This document contains no calculations or measurements, only machine-learned estimates of what each named method would give. Some random noise has been added.

Modelling a single Ti interstitial and Y at a site normally held by B in adjacent positions in the BN (F-43m) lattice (remark: all defects neutral) with surrogate HSE06, one finds that the defect-pair binding energy is about 1.22 eV.
The surrogate HSE06 value of the neutral-pair binding energy for Si occupying one Ge site and Li at an interstitial site on neighbouring sites in Ge is about -0.3 eV.
Here the relaxed work of separation (cost per unit area of detaching the film, with the impurity on the more favourable face) for an overlayer of Os(0001) on Pt-ended PtCoO2(0001) (delafossite structure) with B at 0.86 monolayer coverage at the buried interface (remark: not checked against measurements) is given by surrogate r2SCAN as 4.5 J/m2.
For the neutral-pair binding energy for a single Te vacancy with one Be atom in place of a host Te atom as its nearest neighbour in monolayer MoTe2, the surrogate HSE06 value is about 0.1 eV.
Surrogate r2SCAN predicts the segregation energy (energy change on moving the dopant from inside the semiconductor to its most stable interface site) for Ti at an interstitial site at the interface between TaPd3 and Ge(001) (remark: an idealized interface) to be -1.9 eV.
The table lists the surrogate HSE06 pair binding energy (energy of the isolated neutral defects minus that of the neutral pair) for an extra Fe atom between lattice sites next to Zn at a site normally held by Si in SiGe (F-43m) as 1.5 eV.
For a system consisting of a layer of Au(111) on a substrate of rutile-type SnO2(110) with Si at a coverage of 2/3 ML sandwiched between them (remark: not checked against measurements), the surrogate r2SCAN relaxed film-substrate work of separation is 1.9 J/m2.
The surrogate r2SCAN number for the dopant segregation energy (positive if the dopant prefers the semiconductor interior to every interface site) of N at an interstitial site at the Pt2Sn3/Si(001) interface (remark: an idealized interface) is about -2.2 eV.
For the interface segregation energy (lowest-energy interface site minus semiconductor bulk site) of Sb on a host lattice site in the interfacial region of Pt/Ge(110) (remark: an idealized interface), surrogate r2SCAN yields -1.2 eV.
The interfacial segregation energy that surrogate r2SCAN assigns to an interstitial Pt atom at the junction of Ta2B (relaxed from COD 1511330) and Si(001) (remark: an idealized interface) is about -2.2 eV.
The surrogate HSE06 value of the interstitial detachment energy (cost of moving the added interstitial far from the cluster, all species neutral) for Si (Fd-3m) containing a single Zr interstitial attached to a vacant site bordered by two S in substitutional positions is about 2.7 eV.
In the surrogate HSE06 description of the nearest-neighbour pair of As at a site normally held by Ge and the Ni-on-Si substitution in SiGe, the neutral-state binding energy is about 1.94 eV.
Evaluating the dopant segregation energy (best interface site relative to the semiconductor interior, negative if the interface is preferred) for an extra Li atom between lattice sites at an interface site in the Ti2In5/SiGe(001) stack (remark: an idealized interface) with surrogate r2SCAN gives -0.9 eV.
At the surrogate r2SCAN level, the interfacial work of separation (both surfaces relaxed, impurity retained by the one that binds it more strongly) for the Sn(100)/Ni2Si(210) (Co2Si structure) stack with B at 1/3 monolayer coverage between the layers (remark: not checked against measurements) is 1.3 J/m2.
When Sn(100)/β-YF3-type YF3(001) with N at an areal density of 5.7 nm^-2 between film and substrate (remark: this method failed a lab check: a work of adhesion's change between two substrates) is treated with surrogate r2SCAN+rVV10, the work of separation is 0.7 J/m².
If surrogate HSE06 is used for one Pd atom in an interstitial position paired with B occupying one Ge site at nearest-neighbour distance in SiGe, the resulting neutral-state binding energy is 0.7 eV.
